Approximate values: calculated results with some random noise added.

With exchange and correlation described by approximate PBE0, the (0/-1) defect level above the top of the valence band for the complex formed by an oxygen vacancy defect and nitrogen substituting for oxygen (Vac_O–N_O) in monoclinic ZrO2 is 4.97 eV.
The entry for the complex formed by hydrogen at an interstitial site and hafnium substituting for silicon (H_i–Hf_Si) in α-quartz SiO2 (P3_221) records the approximate HSE06 pairing energy (neutral defects, isolated defects minus complex) as about 0.11 eV.
Going by approximate r²SCAN, the interfacial segregation energy (Si bulk reference) for interstitial Li at the Ge/Si(110) interface (2D concentration of 1.59×10¹⁴ atoms per cm²) should be about -0.1 eV.
The short answer is that the approximate r²SCAN interfacial segregation energy relative to bulk In0.5Al0.5As for substitutional B on the Al or In site at the In0.5Al0.5As/InP(001) heterointerface (2D concentration of 0.72×10¹⁴ atoms per cm²) is about -0.40 eV.
The entry for Cd(0001) on anatase-type TiO2(101) (remark: this method failed a lab check: a work of adhesion's change between two substrates) records the approximate r2SCAN+rVV10 ideal work of separation as 0.07 J/m².
Estimated conduction band step from the first layer to the second layer for the CdMgS (18.75% Cd)–HgMgS (6.25% Hg) heterointerface on a (001) GaAs substrate (approximate HSE06 + spin-orbit coupling): 0.0 eV.
Entry for Be migration by the interstitial mechanism in YOF (R-3m, rhombohedral, charge +2): approximate r²SCAN upper bound to the energy barrier for migration in three dimensions = about 1.5 eV.
Q: What is the approximate r²SCAN (0/-2) defect level above the top of the valence band for oxygen at an interstitial site (O_i) in 4H-SiC? A: about 2.3 eV.
The predicted Schottky barrier Φp for ScFe2 on GaN(0001) (remark: this method failed its lab check), using approximate r2SCAN with HSE06 band edges, is about 1.5 eV.
Note that the approximate r2SCAN+rVV10 with HSE06 band edges Schottky barrier Φn for a La10Si8O3(10-10) contact to ZnV2O6(10-1) (remark: this method failed a lab check: a barrier's change between two metals on one substrate) is 0.2 eV.
The short answer is that the approximate r2SCAN+rVV10 unrelaxed work of separation W_sep for monolayer Bi2Se3 on Os(10-10) (remark: the sheet didn't stay whole) is about 3.72 J/m².
The approximate r²SCAN prediction for the maximum E_saddle among steps that move the dopant of diffusion of arsenic-site tellurium via arsenic vacancies in zincblende BAs (F-43m, doubly negative) (remark: In r2SCAN the search met a form with two or more host atoms on other elements' sites, 8.0 eV under the path's top; The r2SCAN search in 64 sites also met a path whose top is at only about 7.8 eV; The program warned of excitonic_instability at the lowest form or on the highest hop, so an electronic state may not be the lowest) is 7.47 eV.
The entry for C on O's site next to Y on Hf's site in monoclinic HfO2 (P21/c) records the approximate r²SCAN lowest energy found at a separation of 4.24 Å relative to the nearest-neighbor pair (charge state -3) as -0.5 eV.
At the approximate HSE06 level, the interfacial segregation energy relative to bulk Al0.25Ga0.75N for S in place of N at the interface of Al0.25Ga0.75N on GaN(0001) (2.85×10¹⁴ per cm²) is about -0.1 eV.
